Estimated by a model fitted to DFT

bct In(101) on top of orthorhombic Ag2SO4(001) was studied in ML-r2SCAN+rVV10 (remark: this method failed a lab check: work of separation), where its work of separation equals 0.9 J/m². Within ML-r2SCAN+rVV10, I-4 ZnAl2Se4(100) on Pbca ZnSb(100) is found to have a work of separation of 0.3 J/m². Within ML-r2SCAN+rVV10, I41md NbAs(101) on I4/mmm In(001) is found to have a work of separation of 1.9 J/m². CsCl-type HoMg(100) on top of tetragonal PbClF(001) was studied in ML-r2SCAN+rVV10 (remark: this method failed a lab check: work of separation), where its work of separation equals 1.7 J/m². I41/amd Mo2N(001) on I4/mcm CoSn2(110) was studied in ML-r2SCAN+rVV10, where its work of separation equals 2.1 J/m². Within ML-r2SCAN+rVV10, face-centered cubic Pt(100) on top of cubic FeS2(100) (remark: this method failed a lab check: work of separation) is found to have a work of separation of 2.8 J/m². Within ML-r2SCAN+rVV10, zinc-blende AgI(111)A on top of cubic Na2S(111) is found to have a work of separation of 0.6 J/m². orthorhombic HfSi(110) on top of cubic CoAl(110) was studied in ML-r2SCAN+rVV10, where its work of separation equals 3.1 J/m². body-centered cubic Mo(111) on top of CsCl-type YAg(111) was studied in ML-r2SCAN+rVV10, where its work of separation equals 3 J/m². hexagonal Mg(10-10) on top of 3C-Ag(110) was studied in ML-r2SCAN+rVV10, where its work of separation equals 1.8 J/m². Within ML-r2SCAN+rVV10, bct In(001) on top of cubic MnSe(100) (remark: this method failed a lab check: work of separation) is found to have a work of separation of 0.7 J/m². cubic NiMnSb(100) on top of cubic TiC(100) was studied in ML-r2SCAN+rVV10, where its work of separation equals 3 J/m². Within ML-r2SCAN+rVV10, P6/mmm YB2(10-11) on C2/c BiVO4(11-1) (remark: this method failed a lab check: work of separation) is found to have a work of separation of 2.5 J/m². Within ML-r2SCAN+rVV10, I-42m Cu2WS4(001) on Fm-3m K2O(111) is found to have a work of separation of 0.3 J/m². Pm-3m Ti3InN(100) on I-4 Ni3P(110) was studied in ML-r2SCAN+rVV10, where its work of separation equals 3.8 J/m². Within ML-r2SCAN+rVV10, a Zn(0001) coating on FeSi-type CoSi(110) (remark: this method has passed no lab check, and failed one on pairs that react) is found to have a work of separation of 1.8 J/m². Within ML-r2SCAN+rVV10, tetragonal TiAl3(001) on top of TiSi2(111) (Fddd) is found to have a work of separation of 3 J/m². Within ML-r2SCAN+rVV10, hexagonal Ta4AlC3(0001) on top of cubic InSb(111)A (remark: this method failed a lab check: work of separation) is found to have a work of separation of 2.8 J/m². Fm-3m Pt(110) on I4/mmm Tb2O2Te(103) was studied in ML-r2SCAN+rVV10 (remark: this method failed a lab check: work of separation), where its work of separation equals 2.3 J/m². Within ML-r2SCAN+rVV10, cubic CoSi2(110) on top of cubic ScPt(110) is found to have a work of separation of 3 J/m². Im-3m Ta(110) on P6/mmm NdGa2(0001) was studied in ML-r2SCAN+rVV10, where its work of separation equals 3.5 J/m². Within ML-r2SCAN+rVV10, TaN(10-10) (P-6m2) on top of tetragonal NbRu(111) is found to have a work of separation of 3.8 J/m². Within ML-r2SCAN+rVV10, hexagonal YB2(11-20) on top of orthorhombic perovskite SrNbO3(010) is found to have a work of separation of 2.2 J/m². orthorhombic ScGe(010) on top of rhombohedral AgScO2(0001) was studied in ML-r2SCAN+rVV10 (remark: this method failed a lab check: work of separation), where its work of separation equals 1.7 J/m².